Machine-learning estimates, not calculations

1. InP(110) (F-43m) on an AgLaOS(102) (P4/nmm) substrate: ML-predicted r2SCAN+rVV10 W_sep 0.77 J/m^2